Machine-learning estimates, not calculations

Compound, Space group, Case, Functional, Result
InGaZnO4, P2/m, "Mn on Zn's site next to Y on In's site, an ordered alloy", estimated HSE06, neutral binding energy 0.02 eV
tetragonal SrTiO3, I4/mcm, "extra, interstitial potassium atom beside a barium atom occupying a titanium site", ML-HSE06, binding energy (positive if they attract) (Ba_Ti(-2) + K_i(+1) → Ba_Ti–K_i(-1)) 0.12 eV
rutile SnO2, P42/mnm, C occupying one O site with one Se atom in place of a host O atom as its nearest neighbour, ML-HSE06, binding energy evaluated at the conduction band's bottom 0.45 eV
wurtzite AlN, P63mc, Re_Al-V_N complex, ML-predicted HSE06, neutral complex dissociation energy 2.41 eV
cubic InP, F-43m, V_In vacancy next to a Na interstitial, estimated HSE06, binding energy (attraction positive) for v_In(-3) + Na_i(+1) → v_In–Na_i(-2) 1.56 eV
C, Fd-3m, N at an interstitial site paired with P at a site normally held by C at nearest-neighbour distance, surrogate HSE06, binding energy for P_C(0) + N_i(-1) → P_C–N_i(-1) 1.56 eV
cubic ZnS, -, Sn_Zn-Ti_Zn complex, ML-HSE06, binding energy of the pair in charge state +2 0.29 eV
silicon, -, complex of Ni at an interstitial site and Ge at a site normally held by Si at nearest-neighbour separation, ML-estimated HSE06, charge-conserving binding energy for Ge_Si(0) + Ni_i(0) → Ge_Si–Ni_i(0) -0.07 eV
hexagonal La2O3, P-3m1, nearest-neighbour configuration of the Co_i defect and N on the O sublattice, estimated HSE06, fixed-charge binding energy for N_O(-1) + Co_i(-1) → N_O–Co_i(-2) 0.27 eV
wurtzite ZnO, P63mc, Ga_Zn-Sb_Zn pair, ML-predicted HSE06, binding energy for all-neutral constituents -0.4 eV
litharge-type SnO, -, S on O's site next to Zr on Sn's site, estimated HSE06, defect-pair binding energy for S_O(0) + Zr_Sn(0) → S_O–Zr_Sn(0) -0.04 eV
2H-WSe2, -, nearest-neighbor pair of Ti at a W site and As at a Se site, ML-estimated HSE06, "binding energy, neutral complex from neutral partners 0.2 eV"
bixbyite In2O3, Ia-3, S_O-Si_In complex, ML-predicted HSE06, complex binding energy with E_F at the conduction band's bottom 0.58 eV
rutile GeO2, -, Fe_i defect immediately neighbouring a single Y atom replacing Ge, ML-estimated HSE06, binding energy (positive if they attract) (between neutral defects) 3.62 eV
alpha-quartz SiO2, P3221, first-neighbour pair formed by a vacant Si site and an interstitial Fe atom, estimated HSE06, fixed-charge binding energy for v_Si(-2) + Fe_i(+1) → v_Si–Fe_i(-1) 5.77 eV
Si2N2O, Cmc21, complex of substitutional P on the N site and B occupying one Si site at nearest-neighbour separation, surrogate HSE06, binding energy with the Fermi level at the conduction band's bottom -0.14 eV
α-Al2O3, -, Co at an interstitial site next to the La_Al substitutional defect, ML-estimated HSE06, fixed-charge binding energy for La_Al(0) + Co_i(-1) → La_Al–Co_i(-1) 0.64 eV
rutile TiO2, -, complex of a single Sn atom replacing Ti and Mg substituting for Ti at nearest-neighbour separation, estimated HSE06, binding energy (positive if they attract) (Mg_Ti(-2) + Sn_Ti(0) → Mg_Ti–Sn_Ti(-2)) -0.06 eV
monoclinic ZrO2, -, Cl_O-In_Zr complex, estimated HSE06, binding energy of the neutral pair 5.14 eV
rhombohedral perovskite LaAlO3, -, substitutional F on the O sublattice next to Sc substituting for Al, ML-predicted HSE06, association energy for F_O(+1) + Sc_Al(+1) → F_O–Sc_Al(+2) 0.06 eV
4H-SiC, -, nearest-neighbor pair of fluorine at a carbon site and boron on the carbon site, surrogate HSE06, binding energy (positive if they attract) (Fermi level at the valence band's top) 0.9 eV
fluorite CeO2, -, one Ti atom in place of a host Ce atom as a nearest neighbour of the F-on-O substitution, ML-estimated HSE06, fixed-charge binding energy (q = +1) 0.32 eV
monoclinic Ga2O3, -, Co_i interstitial beside Ge in place of one Ga atom, ML-estimated HSE06, "binding energy, neutral complex from neutral partners -0.2 eV"
cuprite Cu2O, -, one Ge atom in place of a host Cu atom next to a single Zn atom replacing Cu, ML-estimated HSE06, binding energy (Fermi level at mid-gap) -0.3 eV
diamond-cubic Ge, -, F on Ge's site next to Te on Ge's site, estimated HSE06, binding energy of the pair in charge state 0 2.04 eV
wurtzite GaN, P63mc, Nb at a site normally held by Ga with interstitial N as its nearest neighbour, ML-predicted HSE06, binding energy with pair and constituents neutral 2.04 eV
zinc-blende GaSb, -, N on the Sb sublattice paired with a single W atom replacing Ga at nearest-neighbour distance, ML-HSE06, binding energy of the pair in charge state -1 0.58 eV
HfZrO4, Pc, "complex of B substituting for Hf and a Sc atom occupying a Zr site, an ordered alloy", surrogate HSE06, complex binding energy for total charge -2 0.03 eV
monoclinic HfO2, -, Mo_Hf substitution beside substitutional indium on the hafnium sublattice, ML-estimated HSE06, pair binding energy (In_Hf(0) + Mo_Hf(+2) → In_Hf–Mo_Hf(+2)) 0.16 eV
rock-salt MgO, -, 1NN complex of the Fe_i defect with a single Ti atom replacing Mg, estimated HSE06, pair binding energy (Ti_Mg(0) + Fe_i(0) → Ti_Mg–Fe_i(0)) 0.57 eV
CuAu-I ordered InGaAs2, P-4m2, "La on Ga's site next to N on As's site, an ordered alloy", ML-predicted HSE06, "binding energy, neutral complex from neutral partners 0.7 eV"